formula  symmetry  case  functional  predicted Eg,surf [eV]
GaAl2Si2C2N3  Imm2  (010) surface  ML-r2SCAN  2.0